* Sr3Cu2FeO9 (P-3m1), (10-10) surface plane: an ML model of the study of adsorption in HSE06+D4 (starting from r2SCAN's structures) HSE06+D4 adsorption energy of nitrogen 1.0 eV
* a-Si3Te93Se4: ML-r2SCAN+rVV10 (remark: a learned potential made the glass) density ρ 5.6 g/cm^3
* ZrIr3 on top of Ga2AsP(110): ML-DFT (r2SCAN) interfacial energy 0.5 J/m²
* NbTa2C2 (Immm), (001) surface plane: ML-DFT-PBEsol work function Φ 3.0 eV
* Rb3DySc2O6 (P63/mcm): ML-hybrid DFT (HSE06) (remark: 4f levels left out) predicted bandgap energy 5.0 eV
* MgZnMo4O14 (P21): ML-r2SCAN+rVV10 effective mass of a hole (m*h) 15 m_e
* interface of YLuO3 with NaTa0.75Nb0.25O3, strained to Ba0.5Pb0.5HfO3 (001): an ML model of a dielectric-dependent hybrid with spin–orbit coupling (remark: this method failed a lab check) valence band discontinuity ΔEv (positive if higher in YLuO3) 0.1 eV
* MgCdSe2 (R-3m): ML-r2SCAN+rVV10 formation enthalpy -1.1 eV per atom
* RbLi3Eu2O5 (Cmcm): ML-hybrid DFT (HSE06) (remark: without LO-TO splitting) top zone-centre optical mode 658 cm⁻¹
* monolayer GaSe on an Ir(110) electrode: ML-r2SCAN+rVV10 unrelaxed work of separation W_sep 1.3 J/m²
* interface between AgMg(110) and Mo2N(001) (anti-anatase type): ML-r2SCAN+rVV10 (remark: this method failed a lab check) work of separation 2.3 J/m²
* NSb2O5 (R-3), (10-14) surface plane, from the bulk band edges: ML-DFT (r2SCAN) ionization potential (IP) 6.5 eV